Machine-learning estimates, not calculations

Im-3m V(110) on Pm-3n Nb3Pt(111) | ML-r2SCAN+rVV10 | work per unit area to separate the interface into two free surfaces 4.61 J m⁻²
SnSe (010) [Cmcm]/cubic BaSnO3 (100) junction | ML-r2SCAN+rVV10 | work per unit area to separate the interface into two free surfaces 1.16 J m⁻²
Im-3m V(110) on I4/mmm Na4OI2(001) | ML-r2SCAN+rVV10 (remark: this method failed a lab check: work of separation) | work per unit area to separate the interface into two free surfaces 0.49 J m⁻²
cubic ThRh3 (111)/rhombohedral Ga2O3 (0001) junction | ML-r2SCAN+rVV10 (remark: this method failed a lab check: work of separation) | work per unit area to separate the interface into two free surfaces 2.15 J m⁻²
cubic LaZn (110)/orthorhombic Hf3AlN (021) junction | ML-r2SCAN+rVV10 | work per unit area to separate the interface into two free surfaces 2.54 J m⁻²
Fe (110)/C40-type TaSi2 (10−11) stack | ML-r2SCAN+rVV10 (remark: this method has passed no lab check, and failed one on pairs that react) | reversible work per unit area to separate the interface into two free surfaces 4.11 J m⁻²
cubic Ra (100)/trigonal La2O3 (01-11) junction | ML-r2SCAN+rVV10 (remark: this method failed a lab check: work of separation) | work per unit area to separate the interface into two free surfaces 0.49 J m⁻²
cubic MgAg (110)/trigonal Mg3Sb2 (10-11) junction | ML-r2SCAN+rVV10 (remark: this method failed a lab check: work of separation) | work per unit area to separate the interface into two free surfaces 0.92 J m⁻²
Pmmn RuB2(110) on F-43m ZnSe(110) | ML-r2SCAN+rVV10 (remark: this method failed a lab check: work of separation) | work per unit area to separate the interface into two free surfaces 1.33 J m⁻²
orthorhombic LaAsTe (100)/hexagonal GaN (10-10) junction | ML-r2SCAN+rVV10 | work per unit area to separate the interface into two free surfaces 1.08 J m⁻²
cubic Ni3Si (110)/monoclinic Nb2Se (100) junction | ML-r2SCAN+rVV10 | work per unit area to separate the interface into two free surfaces 3.22 J m⁻²
hexagonal ScTe (10-13)/cubic Fe3Al (111) junction | ML-r2SCAN+rVV10 | work per unit area to separate the interface into two free surfaces 2.52 J m⁻²
P63/mmc ZrNi3(10-10) on Fm-3m Na2Te(110) | ML-r2SCAN+rVV10 (remark: this method failed a lab check: work of separation) | work per unit area to separate the interface into two free surfaces 1.23 J m⁻²
hexagonal Ti (0001)/hexagonal Pt2Ge (11-21) junction | ML-r2SCAN+rVV10 | work per unit area to separate the interface into two free surfaces 4.96 J m⁻²
Pt (001)/ζ-Fe2N-type Mo2C (111) stack | ML-r2SCAN+rVV10 (remark: this method has passed no lab check, and failed one on pairs that react) | reversible work per unit area to separate the interface into two free surfaces 4.51 J m⁻²
R-3m NaYS2(0001) on Fm-3m K2PdCl6(111) | ML-r2SCAN+rVV10 | work per unit area to separate the interface into two free surfaces 0.54 J m⁻²
Cu (111)/CrB-type TaB (101) stack | ML-r2SCAN+rVV10 (remark: this method has passed no lab check, and failed one on pairs that react) | reversible work per unit area to separate the interface into two free surfaces 3.3 J m⁻²
tetragonal NbGa3 (001)/hexagonal ScB2 (10-11) junction | ML-r2SCAN+rVV10 | work per unit area to separate the interface into two free surfaces 2.68 J m⁻²
hexagonal C (0001)/tetragonal Sn (100) junction | ML-r2SCAN+rVV10 | work per unit area to separate the interface into two free surfaces 0.34 J m⁻²
Cmcm NiB(010) on C2/m In2Ge2O7(010) | ML-r2SCAN+rVV10 (remark: this method failed a lab check: work of separation) | work per unit area to separate the interface into two free surfaces 1.18 J m⁻²
RuAl (110)/N-terminated δ-MoN-type MoN (11−20) stack | ML-r2SCAN+rVV10 (remark: this method has passed no lab check, and failed one on pairs that react) | reversible work per unit area to separate the interface into two free surfaces 2.65 J m⁻²
Pm-3n Nb3Sn(110) on Fm-3m K2Se(110) | ML-r2SCAN+rVV10 (remark: this method failed a lab check: work of separation) | work per unit area to separate the interface into two free surfaces 1.28 J m⁻²
cubic HfRu (100)/hexagonal LiPd (0001) junction | ML-r2SCAN+rVV10 | work per unit area to separate the interface into two free surfaces 4.55 J m⁻²
Pm-3m YPt3(100) on P6/mmm YCo5(0001) | ML-r2SCAN+rVV10 | work per unit area to separate the interface into two free surfaces 4.13 J m⁻²